Estimated by a model fitted to DFT

1. monoclinic HfO2 (P21/c), As on Hf's site next to Ba on Hf's site: surrogate HSE06 pair binding energy (Fermi level at the host's own trapped hole's level, > 0 is attractive) 0.96 eV